Neural-network predictions:

Crystal  Space group  Functional  Result
MgInGaSe4  P4122, #91  ML-r2SCAN  estimated least direct gap 0.88 eV
LaIrCoSn2  P21/m, #11  ML-r2SCAN  colour CIELAB (L*) 75.1